{"formula": "Hg2CdS3 (100)", "sg": "Cmc21", "xc": "ML-r2SCAN+rVV10", "ionization energy [eV]": 5.93}